# Learned estimates of DFT results for real and hypothetical materials (not calculations)

When CeTi₂Sn₃Ru₆O₂₄ [No. 2] is calculated with ML-DFT-r2SCAN, the static dielectric constant is 30.9.
We ran ML-r2SCAN+U and HSE06 on K₂RbZn₃F₉ [No. 8] and found that its static dielectric constant is 8.7.
We ran ML-r2SCAN+U and HSE06 on Mo₃O₅F [No. 2] and found that its static dielectric constant is 17.1.
We ran ML-DFT-r2SCAN on GdBrF₂ [No. 11] and found that its static dielectric constant is 11.2.
We ran ML-r2SCAN and r2SCAN+rVV10 on Cs₂Sn₂GeAs₃ [No. 2] and found that its static dielectric constant is 11.1.
When Mg₂GeO₄ [No. 55] is calculated with ML-r2SCAN+U and HSE06, the static dielectric constant is 11.2.
We ran ML-r2SCAN+U and HSE06 on MgAsNb₄O₁₂ [No. 15] and found that its static dielectric constant is 30.1.
We ran ML-r2SCAN+U and HSE06 on BaNi(SeO₃)₂ [No. 148] and found that its static dielectric constant is 10.4.